* TiNb4Fe5 (P4/mmm, #123): ML-r²SCAN absorption of a small sphere in water (400 to 700 nm) 10.2 μm²/μm³
* Ba3Ir2NbO9 (P-3m1, #164): ML-r2SCAN+U elastic constant (C11) 301 GPa
* TaGaIr4Pd2Rh4 (Cm, #8): ML-r²SCAN volume 14.3 Å³/atom
* Sc3SbTh4 (I4/mmm, #139): ML-r²SCAN longitudinal sound speed 3.62 km/s
* Cs2RbP (P63/mmc): ML-r2SCAN+rVV10 shifted to the HSE06 gap birefringence at long wavelengths 0.145
* Ba3YPtAsO9 (C2/m, #12): ML-r2SCAN shifted to the HSE06 gap birefringence at long wavelengths 0.050
* LiTlP2O7 (P21/c, #14): ML-r2SCAN shifted to the HSE06 gap efficiency of an ideal solar cell 0.5 μm thick by direct absorption 0.0 %
* C12H12Bi4O4Zn (P-1): ML-r2SCAN + SOC conduction spin splitting coefficient α 0.0000 eV Å
* Sc2CuSnSb6Pt6 (Pm): ML-r²SCAN highest plasma frequency 3.87 eV
* α-CaCr2O4(011): ML-r2SCAN+U filled surface states above valence top 0.92 eV
* Pr3AsS3 (R-3): ML-HSE06 (remark: 4f levels left out) predicted least direct gap 1.00 eV
* PdIrGa (C2/m, #12): ML-r²SCAN highest plasma frequency 5.35 eV
* LaAlGeTe4 (P21, #4): ML-r2SCAN+rVV10 and r2SCAN hole polaron mass 0.70 m_e
* YZnAl (Pnma, #62): ML-r²SCAN interband ε2 (1 eV) 35.0
* Cu9Ir3Pt4 (P63/mmc): ML-r²SCAN Poisson ratio 0.347
* UPd4Al8 (I4/mmm, #139), neutral Pd vacancy, palladium chemical potential at its upper limit: ML-r²SCAN change of net moment 0.01 μB